Machine-learning estimates, not calculations

Within surrogate DFT-HSE06, the Ni-La pair (Ni_Hf–La_Hf) in baddeleyite-type hafnium oxide (remark: shallow levels aren't counted) is found to have an acceptor level (0/−) above Ev of 1.24 eV.